K2MgZnF6 in Fm-3m was studied in ML-DFT-r2SCAN, where its formation energy per atom equals -3.24 eV per atom.
Within ML-r2SCAN+U and HSE06, Ni3MnO4 in I4/mmm is found to have an electronic dielectric constant of 5.22.
Sb (0001)/X1 oxyorthosilicate-type La<sub>2</sub>SiO<sub>5</sub> (−101) was studied in ML-r2SCAN+rVV10 with HSE06 band edges, where its Φ<sub>Bn</sub> equals 3.51 eV.
RuCu<sub>3</sub>V<sub>16</sub>P<sub>4</sub> in #156 was studied in ML-r2SCAN, quasi-harmonic to first order, where its r2SCAN-calculated average linear thermal expansivity at T = 300 K equals 7.9 ppm/K.